# Machine-learning estimates (not simulated directly)

With ML-RPBE, we obtain for the (11-20) surface of TiIn8 in P3m1 an adsorption energy of CO by RPBE of -1.0 eV. Calculations on Na12Li26Ni12Sn9P10 in P3m1 with ML-DFT (r2SCAN) yield a shear modulus of 27 GPa.